Calculated results with some random noise added

With approximate HSE06, we obtain for the Sr_Hf-Ta_Hf complex in monoclinic HfO2 a pair binding energy for a Fermi level at mid-gap of 0.55 eV.